Surrogate-model predictions

crystal & functional & remark & result \\
\hline
Ca4Al6O13 (100) [I-43m]/PbCl2 (100) [Pnma] interface & ML-r2SCAN+rVV10 & - & separation work 0.71 J m⁻² \\
Cu (110) [Fm-3m]/In (110) [I4/mmm] interface & ML-r2SCAN+rVV10 & - & separation work 2.21 J m⁻² \\
YPd3 (111) [Pm-3m]/AuZn (111) [Pm-3m] interface & ML-r2SCAN+rVV10 & - & separation work 2.72 J m⁻² \\
Pnma Co2Si(100) on P42/mnm MoO2(100) & ML-r2SCAN+rVV10 & - & separation work 1.76 J m⁻² \\
DyH2 (111) [Fm-3m]/TiSi2 (001) [Fddd] interface & ML-r2SCAN+rVV10 & - & separation work 2.14 J m⁻² \\
Pt (001)–OsB2 (210) interface & ML-r2SCAN+rVV10 & this method has passed no lab check, and failed one on pairs that react & ideal work of separation (W_sep) 4.09 J m⁻² \\
Ir2Si (001) [Pnma]/Ti (0001) [P63/mmc] interface & ML-r2SCAN+rVV10 & - & separation work 5.6 J m⁻² \\
Pm-3n V3Sb(100) on P63/mmc VP(10-10) & ML-r2SCAN+rVV10 & - & separation work 3.36 J m⁻² \\